Estimated by a model fitted to DFT

| compound | space group | case | theory | remark | result |
|---|---|---|---|---|---|
| β-Ga2O3 | - | Mo substitutional on Ga next to a Mo substitutional on Ga | ML-hybrid DFT (HSE06) | shallow levels aren't counted | transition level below conduction band (+1/0) 1.11 eV |
| 4H-SiC | P63mc | Cu on Si's site next to N on C's site | ML-estimated hybrid DFT (HSE06) | shallow levels aren't counted | transition level above valence band (-1/-2) 2.01 eV |
| GaN | - | Si substitutional on Ga next to a vacant Ga site | estimated hybrid DFT (HSE06) | - | binding energy (positive if they attract) (Si_Ga(+1) + v_Ga(-1) → Si_Ga–v_Ga(0)) 0.89 eV |
| Si | - | Ga(i) migration, 1- charge state | ML-predicted DFT (r2SCAN) | - | migration barrier 0.9 eV |